Surrogate-model predictions

surrogate r²SCAN+rVV10 gives V(110) on tetragonal GeO2(110) (remark: this method failed a lab check: work of separation) an interfacial work of separation of 3.28 J m-2.
surrogate r²SCAN+rVV10 predicts that MgWO4(010) on cubic ZrO2(110) has an interfacial work of separation of 1.28 J m-2.